Q: What does ML-r2SCAN, without spin-orbit coupling, over all directions give for LaAcO2Te [#107]?
A: The electron band mass is 1.02 m_e.

Q: What does ML-r2SCAN+rVV10 give for BaPrCuSe3 [Pnma]?
A: The electron band mass is 0.61 m_e.

Task: estimate the ML-r²SCAN result for VBO4 [#2].
Answer: electron band mass 11.1 m_e

Task: estimate the ML-r²SCAN result for CuGeCl6 [#14].
Answer: electron band mass 22.8 m_e

Task: estimate the ML-r2SCAN+U result for BaCo2(PO4)2 [#148].
Answer: electron band mass 16.8 m_e

Task: estimate the ML-r2SCAN+U result for CaFeThO6 [#5].
Answer: electron band mass 10.8 m_e

Q: What does ML-r²SCAN give for K3Y2ScS6 [#5]?
A: The electron band mass is 0.72 m_e.

Task: estimate the ML-r²SCAN result for K9Li3Bi6S10O5 [#8].
Answer: electron band mass 0.59 m_e

Q: What does ML-r2SCAN+rVV10 give for Sn14F14O7Co [#4]?
A: The electron band mass is 1.90 m_e.

Q: What does ML-r2SCAN+U give for Rb2AcPuO6 [Fm-3m]?
A: The electron band mass is 20.5 m_e.

Task: estimate the ML-r2SCAN+U+rVV10 result for KMnPbCl5 [#15].
Answer: electron band mass 1.85 m_e

Task: estimate the ML-r²SCAN result for InMoO4F [C2/m].
Answer: electron band mass 3.3 m_e